Estimated by a model fitted to DFT

At the ML-predicted HSE06 level, nitrogen replacing an oxygen atom beside silver at a zirconium site in monoclinic ZrO2 shows an energy lowering upon pairing, Ag_Zr(0) + N_O(+5) → Ag_Zr–N_O(+5) of 2.21 eV.